Crystal; Space group; Theory; Product of resistivity and electron mean free path along the least favourable axis [×10⁻¹⁶ Ω m²]
monoclinic Zn8Ga4Co4B3Ru; C2; ML-r2SCAN; 65
SrPt2GaAl; P4/nmm; ML-r2SCAN; 28.4
monoclinic La2Ag2Fe3; C2/m; ML-r2SCAN; 41.2
orthorhombic Ag2BiTe3; Cmcm; ML-r²SCAN+rVV10; 27.1
orthorhombic Y6Sc5Si4C6; Fmmm; ML-r2SCAN; 136
tetragonal BaCr2GaO; P4/mmm; ML-r²SCAN+rVV10; 108
Ca2Mg3Pd2; C2/m; ML-r2SCAN; 18.0
SrRhAs2; Imm2; ML-r2SCAN; 59
tetragonal La2Zn2Sn; P4/mbm; ML-r2SCAN; 33.4
tetragonal SrAgAu2Ga; I-4m2; ML-r2SCAN; 18.3
Sc2CuIn; Cmcm; ML-r2SCAN; 24.3
monoclinic Zr21Sn2Pd8S29; C2; ML-r2SCAN; 161